ScGaMn (space group P63/mmc) by ML-r²SCAN -> imaginary part of the interband dielectric function at 1.5 eV 21.5
LaCaAs2 (space group Pnma) by ML-r²SCAN -> imaginary part of the interband dielectric function at 1.5 eV 6.03
CuMg₃Si₈ (space group R3m) by ML-r²SCAN -> imaginary part of the interband dielectric function at 1.5 eV 9.8
RePdPtCu (space group I-4m2) by ML-r²SCAN -> imaginary part of the interband dielectric function at 1.5 eV 39.9
InIr₄Ba₂Si₃ (space group P3̄1m) by ML-r²SCAN -> imaginary part of the interband dielectric function at 1.5 eV 18.5
Fe₂VF (space group P4/mmm) by ML-r²SCAN -> imaginary part of the interband dielectric function at 1.5 eV 22.1
CoCr₂ (space group C2/m) by ML-r²SCAN -> imaginary part of the interband dielectric function at 1.5 eV 39.0
Pd₇BiSn₇ThY₂ (space group Pmmm) by ML-r²SCAN -> imaginary part of the interband dielectric function at 1.5 eV 24.6
BiZnAu (space group Cmcm) by ML-r2SCAN+rVV10 -> imaginary part of the interband dielectric function at 1.5 eV 31.2
Ta3C2 (space group P63/mmc) by ML-r²SCAN -> imaginary part of the interband dielectric function at 1.5 eV 26.7
ordered MnZnMo₀.₅W₀.₅Rh₅ (space group P4̄2m) by ML-r²SCAN -> imaginary part of the interband dielectric function at 1.5 eV 47.4
Ni₂Co₂Al₂Mg₅Ca₆ (space group P6̄m2) by ML-r²SCAN -> imaginary part of the interband dielectric function at 1.5 eV 21.8
Ti₃CdN₂ (space group P3̄m1) by ML-r²SCAN -> imaginary part of the interband dielectric function at 1.5 eV 27.4
BiTi₆Hf (space group Amm2) by ML-r²SCAN -> imaginary part of the interband dielectric function at 1.5 eV 29.8
Rh₃Zn₂Mg₄Pr₉La₉ (space group P6̄2m) by ML-r²SCAN -> imaginary part of the interband dielectric function at 1.5 eV 28.6
Ga₂Au₅Ag₄ (space group C2/m) by ML-r²SCAN -> imaginary part of the interband dielectric function at 1.5 eV 20.2